Surrogate-model predictions

[ML-predicted HSE06] monoclinic HfO2, La occupying one Hf site directly beside the F_i defect (remark: shallow levels aren't counted): position of the 0/-2 level above the VBM = 1.69 eV
[estimated HSE06] HfZrO4 in Pc, nearest-neighbor pair of a Li interstitial and substitutional B on the Hf sublattice, an ordered alloy (remark: shallow levels aren't counted): ε(+2/+1) referenced to the valence band edge = 0.67 eV
[ML-predicted HSE06] monoclinic ZrO2, As on Zr's site next to interstitial H (remark: shallow levels aren't counted): 0/-2 level, VBM-referenced = 4.08 eV
[surrogate HSE06] hexagonal La2O3 in P-3m1, N_O-S_O pair (remark: shallow levels aren't counted): transition level above valence band (+5/+3) = 1.66 eV